Machine-learning estimates, not calculations

* ZrRh3(100) deposited on CoSi2(111): surrogate r2SCAN+rVV10 work of separation 4.53 J/m²